Mg4SiN4 [No. 63]; ML-DFT-r2SCAN; mean linear CTE at 300 K: 8 10⁻⁶/K
Ba4Pd3CuHgSi3 [R3]; ML-DFT-r2SCAN; modulus of elasticity in shear: 20 GPa
monolayer PbI2 in contact with TiTe2; ML-r2SCAN+rVV10 with HSE06 band edges (remark: this method failed a lab check); Schottky barrier Φ_n: 0.8 eV
Mg5Ag2Sb4 [No. 35]; ML-DFT-r2SCAN; modulus of elasticity in shear: 20 GPa
CaSrZnN2 [No. 107]; ML-DFT-r2SCAN (remark: without LO-TO splitting); highest phonon wavenumber at q = 0 (without LO–TO splitting): 696 cm^-1
film of cubic HfO2(111) on monoclinic HfSe3(10-1), lattice match 4; ML-r2SCAN+rVV10 with HSE06 band edges; VBO (HfO2 relative to HfSe3): -3.0 eV
Cd0.75Zn0.25S/Ge interface, pseudomorphic on Si0.25Ge0.75(001); ML-HSE06 with spin–orbit coupling (remark: this method failed a lab check); CBO (Ge relative to Zn0.25Cd0.75S): 0.4 eV
NaInO2 [No. 38]; ML-r2SCAN+U, with HSE06's ε∞; static ε_r: 10
amorphous Si26Ta26Zr24Hf24 oxide; ML-r2SCAN with HSE06's shift (remark: a learned potential made the glass; this method failed a lab check); estimated optical band gap E_g from the Tauc plot: 5.1 eV
film of hexagonal GaN(10-10) on hexagonal CdBr2(0001) [4H polytype], lattice match 2; ML-r2SCAN+rVV10 with HSE06 band edges; VBO (GaN relative to CdBr2): 1.7 eV
Re [No. 194], dilute Sn dopant; ML-DFT-r2SCAN; solution enthalpy referenced to the pure solute element: 1.3 eV
cubic SrPd2(100) on cubic NaCl(100); ML-r2SCAN+rVV10 with HSE06 band edges (remark: this method failed a lab check); Schottky barrier Φ_n: 1.6 eV
InReH2Cl8 [No. 2]; ML-r2SCAN+rVV10; electron effective mass: 8 m_0
CoRuO4 [No. 22]; ML-r2SCAN and PBEsol+U; static ε_r: 38
monolayer Bi2Te3 in contact with TiC(100); ML-r2SCAN+rVV10 with HSE06 band edges (remark: this method failed a lab check); Schottky barrier Φ_n: -0.5 eV
Y2NbZr [No. 63]; ML-DFT-r2SCAN; modulus of elasticity in shear: 28 GPa
C28H32CdO9 [C2]; ML-r2SCAN+U+rVV10; estimated band-gap energy: 3.7 eV
orthorhombic Zr2Se(100) on monoclinic HfO2(111); ML-r2SCAN+rVV10 with HSE06 band edges (remark: this method failed a lab check); Schottky barrier Φ_n: 1.1 eV
SmCu2Ge2 [No. 139], (103) slab; ML-DFT-r2SCAN; E_vac − E_F: 4.1 eV
GaAs/Al0.4375In0.5625P interface, pseudomorphic on Al0.375Ga0.625As(001); ML-HSE06 with spin–orbit coupling (remark: this method failed a lab check); CBO (In0.5625Al0.4375P relative to GaAs): 0.2 eV
Cd-doped hcp-Co at 850 K; ML-DFT-r2SCAN; Gibbs energy of GB segregation: -0.6 eV
film of tetragonal Bi2O2Se(112) on cubic MnS(100); ML-r2SCAN+rVV10 with HSE06 band edges; VBO (Bi2O2Se relative to MnS): -0.6 eV
NiHfO3 [No. 148]; ML-r2SCAN+U; electron effective mass: 10 m_0
In0.5Al0.1875Ga0.3125As/In0.4375Al0.5Ga0.0625As0.75P0.25 interface, pseudomorphic on In0.5625Ga0.4375As(001); ML-HSE06 with spin–orbit coupling (remark: this method failed a lab check); VBO (In0.5Al0.1875Ga0.3125As relative to In0.4375Al0.5Ga0.0625As0.75P0.25): 0.2 eV
monoclinic ScNbO4(110) deposited on rhombohedral RbNdS2(10-14); ML-r2SCAN+rVV10 (remark: this method failed a lab check); work of separation: 0.7 J/m^2
a-SiO2/a-HfO2 interface with Sn–Sr oxide interlayer (cation ratio 50:50, total cation dose 10.9×10¹⁴ cm⁻²); ML-DFT-r2SCAN (remark: a learned potential made the glass; this method failed a lab check; the HfO2 is largely crystalline); threshold-voltage change (ΔV_TH): -0.63 V
ScPdSb [No. 216]; ML-DFT-r2SCAN; electron effective mass: 0.8 m_0
BeCS2 [No. 14], P at an interstitial site (P_{i}); an ML model of the study of a defect (r2SCAN, against HSE06's band edges) (remark: further charges may be stable); mid-gap defect formation energy in the most favourable chemical-potential limit: 3.5 eV
Ga0.5In0.5P/Ga0.6875Al0.3125P interface, pseudomorphic on InP(001); ML-HSE06 with spin–orbit coupling (remark: this method failed a lab check); CBO (Al0.3125Ga0.6875P relative to In0.5Ga0.5P): -0.1 eV
La2Sc7InPt7Rh16 [Pm]; ML-DFT-r2SCAN; modulus of elasticity in shear: 69 GPa
amorphous Si–Ti–Al–B–O–N (13.8 at.% Si, 11.3 at.% Ti, 9.6 at.% Al, 7.1 at.% B, 24.5 at.% O and 33.8 at.% N); ML-DFT-r2SCAN (remark: a learned potential made the glass); static relative permittivity ε_r: 12
MgAs2 [No. 98], C atom occupying an As lattice site (C_{As}); ML-DD-RSH-CAM (remark: further charges may be stable); ε(0/-) − E_v: 0.7 eV